Estimates, from a fitted model

For each compound: ML-estimated electrical resistivity [μΩ cm]; ML-estimated thermal expansion coefficient [×10⁻⁶ K⁻¹]; ML-estimated thermal conductivity λ [W m⁻¹ K⁻¹]; ML-estimated compression modulus [GPa]
Tm(FeSi)2: 94, 10.8, 13, 140
LaTaGa [#62]: 205, 9.1, 2.5, 77
PrNi2O2C: 71, 10.9, 12, 145
Ce2Bi4Ir3: 233, 11.2, 1.6, 100
YV6Ga6 [#191]: 75, 10.4, 7.1, 137
Cr5P3: 155, 13.3, 5.2, 146
LiDy5Sn3: 126, 13.4, 3.4, 63
DyGe2As2 [#129]: 74, 12.5, 12, 74
MgNi2Si9: 52, 10.0, 18, 114
RbPt2: 35.0, 15.5, 22, 102
KEuFe3.9Ru0.1P4: 125, 16.5, 4.1, 67
Ca2Re3O9: 116, 7.3, 4.8, 151
TbCuNi: 33.0, 14.1, 24, 89
Eu3Ir4Si4: 195, 9.4, 5.8, 131
PrPt2B2N: 110, 8.5, 11, 215
Gd4MgZn12: 48.8, 17.4, 17, 71
BaIn2Pt: 43.2, 15.9, 19, 52
Co2Sn4S: 66, 14.0, 6.1, 98
MnRhO2: 16.3, 7.6, 53, 164
AgNb2S4: 284, 10.8, 2.3, 82
CeCo0.46Si1.54: 123, 11.3, 2.8, 91
ZrNdPtCdPd: 76, 11.9, 11, 111
In5Co2: 62, 15.7, 6.3, 92
LaOsSb3: 145, 11.2, 6.2, 91